Neural-network predictions for real and hypothetical materials.

When the AuSb/Al2O3 interface is calculated with ML-r²SCAN (remark: a learned potential made the glass; this method failed a lab check), the effective work function is 4.58 eV.